Machine-learning estimates, not calculations

formula & space group & system & theory & result \\
\hline
3C-SiC & F-43m & In_C-V_C pair & estimated HSE06 & charge-neutral pair binding energy 3.04 eV \\
monoclinic HfO2 & - & nearest-neighbor pair of a La_Hf substitution and Cd replacing a Hf atom & ML-predicted HSE06 & reaction energy gain for Cd_Hf(+1) + La_Hf(0) → Cd_Hf–La_Hf(+1) 0.96 eV \\
wurtzite GaN & - & Li-on-Ga substitution next to substitutional Na on the Ga site & estimated HSE06 & binding energy associated with Li_Ga(-1) + Na_Ga(-1) → Li_Ga–Na_Ga(-2) 0.33 eV \\
alpha-quartz SiO2 & P3221 & substitutional As on the Si site adjacent to the Fe interstitial & estimated HSE06 & complex binding energy for total charge +1 1.64 eV \\